Values estimated by a neural network for materials that may not exist:

Within ML-r2SCAN meta-GGA, GaSi3 (space group Pmma) (remark: without LO-TO splitting) is found to have a highest zone-center phonon frequency of 470 cm⁻¹.
Sr4Be2GeSi3O14 (space group Cm) was studied in ML-r2SCAN meta-GGA (remark: without LO-TO splitting), where its highest zone-center phonon frequency equals 1060 cm⁻¹.